Machine-learning estimates, not calculations

formula	case	functional	binding energy (Fermi level at mid-gap) [eV]
monoclinic HfO2	Zr at a site normally held by Hf as a nearest neighbour of As substituting for Hf	ML-HSE06	0.04